Machine-learning estimates, not calculations

β-gallium oxide (space group #12), N<sub>i</sub>-C<sub>Ga</sub> complex / ML-HSE06 hybrid DFT (remark: shallow levels aren't counted) / transition level ε(3+/2+) measured from the VBM: 1.2 eV